Cs16SrCa7Zn8I48 (P-3m1) | ML-r2SCAN+rVV10 | predicted bandgap energy 3.15 eV
Ba3Sc2WO9 (P-3m1) | ML-r2SCANh (remark: without LO-TO splitting) | highest Γ-point phonon frequency 834 1/cm
Cu3Ca/SiO2 interface | ML-DFT-r2SCAN (remark: a learned potential made the glass) | ideal work of separation with unrelaxed surfaces 1.92 J/m²
Hg2BiSbO6 (Cm) | ML-DFT-r2SCAN | predicted bandgap energy 1.69 eV
CuS(0001) (P6_3/mmc)/Li2S(111) (Fm-3m) stack | ML-r2SCAN+rVV10 with HSE06 band edges (remark: this method failed a lab check) | n-SBH 2.02 eV
NaI(110) (Fm-3m) deposited on HfO2(110) (Fm-3m), lattice match 2 | ML-r2SCAN+rVV10 (remark: this method failed a lab check) | W_sep 0.69 J/m²
Cs4Ca3MgI10Cl2 (Pm) | ML-r2SCAN+rVV10 | formation energy -1.91 eV/atom
CdZn4Se5 (Imm2) | ML-DFT-r2SCAN | bulk elastic modulus 62 GPa
ZrTe2–monolayer ZrS3 interface | ML-r2SCAN+rVV10 | work of separation without relaxation 0.27 J/m²
NiAl–AlP(001) interface | ML-r2SCAN with HSE06 band edges (remark: this method failed a lab check) | n-SBH 0.68 eV
ErNi2ScO5 (Cmc2_1) | ML-r2SCAN+U | m_e* 4.0 m0
NaLa3SiS7 (P6_3), silicon antisite on the sulfur site | ML-r2SCAN with HSE06 band edges (remark: further charges may be stable) | E(−/0) - E_VBM 2.12 eV
monolayer SnS2 on Pb(111) | ML-r2SCAN+rVV10 with HSE06 band edges (remark: this method failed a lab check) | n-SBH 0.16 eV
MgHg2Te3 (Ima2) | ML-DFT-r2SCAN | directionally averaged lattice thermal conductivity κ_l at 300 K for a monoisotopic composition (Peierls–Boltzmann equation, r2SCAN) 0.57 W/(m·K)
Ti (P6_3/mmc), dilute Ni dopant | ML-DFT-r2SCAN | E_sol relative to the pure solute element 0.26 eV
W (Im-3m), dilute Ni dopant | ML-DFT-r2SCAN | E_sol relative to the pure solute element 1.28 eV